Predictions of a model fitted to DFT (not simulated directly):

PbTiO3–SrZrxTi1−xO3 (x = 0.25) heterointerface on a (001) PbSn0.75Ti0.25O3 substrate | an ML model of a dielectric-dependent hybrid + SOC (remark: this method failed a lab check) | CBM of SrZr0.25Ti0.75O3 relative to PbTiO3 0.20 eV
PbSnO3–CaHfO3 heterointerface on a (001) PbHfO3 substrate | an ML model of a dielectric-dependent hybrid + SOC (remark: this method failed a lab check) | CBM of CaHfO3 relative to PbSnO3 2.68 eV
CaxPb1−xHfO3 (x = 0.5)–LaScxLu1−xO3 (x = 0.75) heterointerface on a (001) SrHf0.75Ti0.25O3 substrate | an ML model of a dielectric-dependent hybrid + SOC (remark: this method failed a lab check) | CBM of LaSc0.75Lu0.25O3 relative to Ca0.5Pb0.5HfO3 0.97 eV
YInO3–BiScO3 heterointerface on a (001) SrSnO3 substrate | an ML model of a dielectric-dependent hybrid + SOC (remark: this method failed a lab check) | CBM of BiScO3 relative to YInO3 -0.65 eV
CaZrxTi1−xO3 (x = 0.25)–PbSnO3 heterointerface on a (001) CaHfO3 substrate | an ML model of a dielectric-dependent hybrid + SOC (remark: this method failed a lab check) | CBM of PbSnO3 relative to CaZr0.25Ti0.75O3 -0.17 eV
β-(AlxGa1−x)2O3 (x = 0.25)–β-AlxIn1−xGaO3 (x = 0.75) heterointerface on a (001) β-Al1.5Ga0.5O3 substrate | an ML model of a dielectric-dependent hybrid + SOC (remark: this method failed a lab check) | CBM of β-Al0.75In0.25GaO3 relative to β-Al0.5Ga1.5O3 -0.02 eV
BaxSr1−xHfO3 (x = 0.5)–AgNbO3 heterointerface on a (001) LaInO3 substrate | an ML model of a dielectric-dependent hybrid + SOC (remark: this method failed a lab check) | CBM of AgNbO3 relative to Ba0.5Sr0.5HfO3 -2.67 eV
β-Al0.5In0.25Ga1.25O3–β-(AlxIn1−x)2O3 (x = 0.75) heterointerface on a (001) β-Al0.25Ga1.75O3 substrate | an ML model of a dielectric-dependent hybrid + SOC (remark: this method failed a lab check) | CBM of β-Al1.5In0.5O3 relative to β-Al0.5In0.25Ga1.25O3 0.60 eV
KNbO3–PbZrO3 heterointerface on a (001) NaNbO3 substrate | an ML model of a dielectric-dependent hybrid + SOC (remark: this method failed a lab check) | CBM of PbZrO3 relative to KNbO3 1.14 eV
β-Ga2O3–β-(AlxGa1−x)2O3 (x = 0.75) heterointerface on a (−201) β-In0.25Ga1.75O3 substrate | an ML model of a dielectric-dependent hybrid + SOC (remark: this method failed a lab check) | CBM of β-Al1.5Ga0.5O3 relative to β-Ga2O3 1.17 eV
Ba0.5Pb0.5Hf0.5Ti0.5O3–SrSnO3 heterointerface on a (001) SrZr0.5Hf0.5O3 substrate | an ML model of a dielectric-dependent hybrid + SOC (remark: this method failed a lab check) | CBM of SrSnO3 relative to Ba0.5Pb0.5Hf0.5Ti0.5O3 -0.63 eV
LaxBi1−xScO3 (x = 0.5)–BaZrxTi1−xO3 (x = 0.75) heterointerface on a (001) LaInO3 substrate | an ML model of a dielectric-dependent hybrid + SOC (remark: this method failed a lab check) | CBM of BaZr0.75Ti0.25O3 relative to La0.5Bi0.5ScO3 -0.44 eV
CaSnO3–SrxPb1−xHfO3 (x = 0.5) heterointerface on a (001) BaSnO3 substrate | an ML model of a dielectric-dependent hybrid + SOC (remark: this method failed a lab check) | CBM of Sr0.5Pb0.5HfO3 relative to CaSnO3 1.45 eV
LaAlxSc1−xO3 (x = 0.5)–LaAlxGa1−xO3 (x = 0.5) heterointerface on a (001) SrTiO3 substrate | an ML model of a dielectric-dependent hybrid + SOC (remark: this method failed a lab check) | CBM of LaAl0.5Ga0.5O3 relative to LaAl0.5Sc0.5O3 -0.77 eV
LaxBi1−xLuO3 (x = 0.5)–BaZrO3 heterointerface on a (001) LaGaO3 substrate | an ML model of a dielectric-dependent hybrid + SOC (remark: this method failed a lab check) | CBM of BaZrO3 relative to La0.5Bi0.5LuO3 -0.08 eV
PbSnO3–LaxY1−xLuO3 (x = 0.5) heterointerface on a (001) PrScO3 substrate | an ML model of a dielectric-dependent hybrid + SOC (remark: this method failed a lab check) | CBM of La0.5Y0.5LuO3 relative to PbSnO3 3.46 eV